A fitted model's guesses for possibly hypothetical materials:

When O on the Se site in RuMo2Se4 (ruthenium molybdenum selenide) (space group P-1) (at the defect's most favorable μ limit) is calculated with ML-r2SCAN with HSE06 band edges (remark: further charges may be stable), the formation energy E_f of the defect with charge 0 for a Fermi level at the top of the valence band is 1.0 eV.

We ran ML-r2SCAN on La6CuGe2 (lanthanum copper germanide) (space group P-62m) and found that its C11 is 68 GPa.